ML estimates for known or invented materials (not calculations)

Compound & Symmetry & System & Functional & Median τ of heat-carrying phonons [ps] \\
\hline
BaAgScSeS2 & Cmcm & at T = 300 K & ML-DFT (r2SCAN) & 6.8 \\